These calculated values have been blurred a little, so none is exact

Calculations on N on the O sublattice as a nearest neighbour of a vacancy left by a missing O atom in rutile SnO2 with approximate HSE06 (remark: N_O–v_O(+6) may not be converged; the host may rearrange around N_O–v_O(+6); N_O(+4) may not be converged; the host may rearrange around N_O(+4)) yield a fixed-charge binding energy (q = +6) of -1.89 eV.

Calculations on S in place of one O atom next to a Sn atom occupying a Si site in α-quartz SiO2 with approximate HSE06 yield a binding energy with pair and constituents neutral of 1.04 eV.

With approximate HSE06, we obtain for Mg on Hf's site next to N on O's site in monoclinic HfO2 a binding energy at E_F = the conduction band's bottom of -0.89 eV.

With approximate HSE06, we obtain for a nearest-neighbor pair of P in place of one N atom and P at a N site in wurtzite GaN a binding energy of the pair in charge state +2 of 1.76 eV.

Calculations on Hf on Y's site next to Hf on Y's site in C-type Y2O3 with approximate HSE06 yield a binding energy (positive if they attract) (Fermi level at the conduction band's bottom) of -0.03 eV.

Calculations on a V_N vacancy paired with a vacancy on the Si site in β-Si3N4 with approximate HSE06 (remark: v_Si can rearrange into a lower defect) yield a charge-conserving binding energy for v_N(+2) + v_Si(0) → v_N–v_Si(+2) of 3.9 eV.

Calculations on B on Si's site next to interstitial Ni in silicon with approximate HSE06 yield a binding energy (positive if they attract) (B_Si(-1) + Ni_i(0) → B_Si–Ni_i(-1)) of 0.11 eV.

Calculations on a nearest-neighbor pair of a vacant O site and Ga substituting for Zn in wurtzite ZnO with approximate HSE06 yield an equilibrium binding energy at the valence band's top of -1.17 eV.

Calculations on carbon on the nitrogen site paired with a vacancy on the nitrogen site in zinc-blende BN with approximate HSE06 (remark: C_N–v_N can rearrange into a lower defect; v_N can rearrange into a lower defect) yield a E_B (neutral) of 4.37 eV.

Calculations on the V_Ge-O_i complex in SiGe, ordered as zinc blende (the real alloy is random) with approximate HSE06 (remark: v_Ge–O_i can rearrange into a lower defect; v_Ge(0) can rearrange into a lower defect) yield a binding energy (positive if they attract) (v_Ge(0) + O_i(0) → v_Ge–O_i(0)) of 2.36 eV.

With approximate HSE06, we obtain for the Zn-on-Ga substitution in the first coordination shell of substitutional Mg on the Zn site in InGaZnO4 in P2/m (an ordered alloy) a binding energy (positive if they attract) (between neutral defects) of -0.11 eV.

With approximate HSE06, we obtain for the nearest-neighbour configuration of substitutional Si on the Zr site and the H interstitial in m-ZrO2 a binding energy when E_F lies at mid-gap of 0.82 eV.

With approximate HSE06, we obtain for O in place of one N atom beside Mg replacing an Al atom in w-AlN a binding energy (positive if they attract) (Fermi level at the valence band's top) of 0.29 eV.

Calculations on fluorine in place of one oxygen atom paired with hafnium on the gallium site in β-Ga2O3 with approximate HSE06 yield a binding energy (positive if they attract) (F_O(+1) + Hf_Ga(+1) → F_O–Hf_Ga(+2)) of -0.48 eV.

With approximate HSE06, we obtain for Ge on C's site next to Ge on C's site in diamond a binding energy (positive if they attract) (between neutral defects) of -2.25 eV.

With approximate HSE06, we obtain for a Ta atom occupying a Hf site next to an Y_Hf substitution in HfZrO4 in Pc (an ordered alloy) a binding energy (positive if they attract) (Ta_Hf(+1) + Y_Hf(0) → Ta_Hf–Y_Hf(+1)) of -0.11 eV.